# Properties predicted by machine learning for real and hypothetical materials (not simulated directly)

| Compound | Space group | Method | Net moment [μB/atom] |
|---|---|---|---|
| orthorhombic CaGeP2O8 | Pnma | ML-hybrid DFT (HSE06) | 0.000 |